Surrogate-model predictions

ML-r2SCAN+rVV10 run on HfTe2(0001)/Ba5Nb4O15(0001) interface (remark: this method failed a lab check: work of separation) finished: work of separation = 0.36 J/m²
ML-r2SCAN+rVV10 run on Pm-3m ScPt3(110) on Pnma SrSnO3(001) (remark: this method failed a lab check: work of separation) finished: work of separation = 2.31 J/m²
ML-r2SCAN+rVV10 run on Cmcm ZrSi2(010) on Fm-3m BaS(100) (remark: this method failed a lab check: work of separation) finished: work of separation = 1.07 J/m²
ML-r2SCAN+rVV10 run on Pmc21 AlGaN2(100) [wurtzite (11-20)] on Pm-3m CsCl(100) finished: work of separation = 0.5 J/m²